According to ML-r2SCAN meta-GGA, a neutral missing O atom (v_{O}) in BaGeCuO5 in #144 (O-rich regime) has an E_form of -0.08 eV.
At the ML-r2SCAN+rVV10 level, a TlPb3S4(010) slab in #65 shows a work function Φ of 4.47 eV.